This document contains no calculations or measurements, only machine-learned estimates of what each named method would give. Some random noise has been added.

Note on the titanium interstitial at the interface of Si(110) with an overlayer of V (bcc) (remark: an idealized interface): segregation energy with surrogate r²SCAN is -2.4 eV.
Surrogate HSE06 binding energy (positive means attraction) for neutral defects for Fe_i–Nb_i in wurtzite gallium(III) nitride: 2.12 eV.
The entry for a monovacancy with one C and two Ge substituted in its first shell in diamond cubic Si records the surrogate HSE06 total binding energy (neutral cluster relative to all its separate neutral parts, positive if bound) as 1.56 eV.
Within the surrogate HSE06 approximation, the E<sub>b</sub> (positive means attraction) for neutral pair from neutral constituents for the Zn<sub>i</sub>-Zn<sub>Ge</sub> complex in Ge takes the value 1.68 eV.
Result for the Hf_i defect at the junction of Cu and Si(100) (remark: an idealized interface), surrogate r²SCAN level, minimum segregation energy (interface minus semiconductor interior, at the most favourable site): -1.8 eV.
For the solute segregation energy (energy with the dopant at its preferred interface site less that with it in the semiconductor) of the titanium interstitial at the junction of Bi and Ge(100) (remark: an idealized interface), surrogate r²SCAN yields -0.98 eV.
In the case of the gold interstitial at the interface of Ge(111) with an overlayer of Zr₂Rh (remark: an idealized interface), the energy of segregation (dopant at the optimal interface site minus dopant in the semiconductor) from surrogate r²SCAN is -2.8 eV.
Evaluating the binding energy E_b (positive = bound) for neutral pair from neutral constituents for F(Ge)–Au(Ge) in zinc-blende Si0.5Ge0.5 (atomically ordered alloy) with surrogate HSE06 gives 1.6 eV.
This section concerns a hafnium atom occupying an indium lattice site adjacent to a germanium atom occupying a zinc lattice site (Hf_In–Ge_Zn) in monoclinic IGZO (P2/m, modeled as an ordered alloy), whose binding energy (positive if they attract) (between neutral defects) in surrogate HSE06 is -0.08 eV.
Entry for the interface between Bi(0001) and Pd₂Si(10-11) containing chlorine at a dose of 7.0e14 cm^-2 (remark: not checked against measurements): surrogate r²SCAN relaxed work of separation (cost per unit area of detaching the film, with the impurity on the more favourable face) = 0.1 J/m^2.
At the surrogate HSE06 level, the binding energy of the added interstitial for diamond cubic Si (Fd-3m) containing the hydrogen interstitial attached to a vacancy with two Sb on neighbouring lattice sites (remark: all defects neutral) is 2.2 eV.
For an interstitial manganese atom bound to the vacancy-centred SbV cluster in diamond-cubic Ge (Fd-3m) (remark: all defects neutral), the surrogate HSE06 stepwise interstitial binding energy is 3.5 eV.
Using surrogate HSE06, we find that the binding energy (positive = bound) for neutral pair from neutral constituents for interstitial Ni next to interstitial Ta in diamond-cubic Ge (Fd-3m) is 0.86 eV.
Result for Ge on Al's site next to interstitial Al in rhombohedral LaAlO3 (R-3c), surrogate HSE06 level, binding energy (neutral defects, positive means attraction): -0.5 eV.
If surrogate HSE06 is used for the Va_Sn–Br_O center in tetragonal SnO, the resulting binding energy (neutral defects, energy released on pairing) is 2.14 eV.
